A fitted model's guesses:

| compound | symmetry | case | method | remark | result |
|---|---|---|---|---|---|
| a-Ge45Te29Se26 | - | - | an ML model of a learned potential | - | density 5.01 g/cm³ |
| As2CuO6 | P-1 | - | ML-r2SCAN | without LO-TO splitting | top optical phonon 875 cm-1 |
| tetragonal CZTSe(100)/tetragonal barium titanate (100) junction | - | - | ML-r2SCAN+rVV10 with HSE06 band edges | - | valence offset (film less substrate) 1.24 eV |
| AlNO3SnTi | P3 | neutral nitrogen vacancy (V(N)), nitrogen chemical potential at its upper limit | ML-r2SCAN | - | defect formation energy 7.07 eV |